ML-HSE06+SOC predicts that the Mg0.9375Cd0.0625Se/InP heterojunction grown on GaAs(001) (remark: this method failed a lab check) has an electron barrier from the first layer into the second of -0.6 eV.
ML-r²SCAN predicts that the (20-1) face of monoclinic Co-Ga compound Co3Ga7 (C2/m) has a work function of 4.4 eV.
ML-r²SCAN gives the (110) face of tetragonal Ca-Mg-In compound Ca5Mg4In4 (I4/m) a work function of 3.1 eV.
ML-r²SCAN predicts that La9Mg3Zr2Sn3Pt5 (P4/mmm) has a bulk modulus of 65 GPa.
an ML model of the study of adsorption in HSE06+D4 (starting from r2SCAN's structures) gives the (001) face of orthorhombic titanium iridium oxide (TiIr2O6) (Pmma) an adsorption energy of H by HSE06+D4 of -1.1 eV.
ML-r2SCAN+D4 predicts that the (10-12) face of hexagonal TaTe2 (tantalum ditelluride) (P63/mmc) has a surface energy of 0.4 J/m².
ML-r2SCAN, quasi-harmonic to first order gives tetragonal barium indium telluride (Ba3In2Te6) (I4/mmm) a mean linear thermal expansion at 300 K by r2SCAN of 17 10⁻⁶/K.
ML-r²SCAN gives InAlTeO6 (P312) an electronic permittivity by r2SCAN of 3.7.